ML-r2SCAN+rVV10 gives Ta<sub>2</sub>O<sub>5</sub>-Al<sub>2</sub>O<sub>3</sub>-HfO<sub>2</sub> glass (36.2 mol% Al<sub>2</sub>O<sub>3</sub> and 27.6 mol% HfO<sub>2</sub>, balance Ta<sub>2</sub>O<sub>5</sub>) (remark: a learned potential made the glass) a density of 6.58 g/cm³.
ML-r2SCAN predicts that orthorhombic Nb<sub>3</sub>TaC<sub>4</sub> (Cmmm) has a plasma frequency of 7.05 eV.
ML-r2SCAN gives a Pt<sub>7</sub>Cu contact to Ga<sub>2</sub>AsP(110) an interface energy of -0.41 J/m².
ML-PBEsol predicts that Ba3Mo2As4 (Pm) has a shear modulus of 21.4 GPa.
ML-r2SCAN+rVV10 with HSE06 band edges gives monolayer SnS2 on Ag(111) (remark: this method failed a lab check) an electron barrier of 0.14 eV.
ML-r2SCAN gives rhombohedral W<sub>4</sub>Hf<sub>3</sub>C<sub>7</sub> (R-3m) a formation energy of -0.49 eV per atom.
ML-HSE06 predicts that HgNi5O6 (R-3m) has an electronic permittivity of 5.50.
ML-r2SCAN gives a TaPd<sub>2</sub> contact to InAlP<sub>2</sub>(001) an interface energy of 0.45 J/m².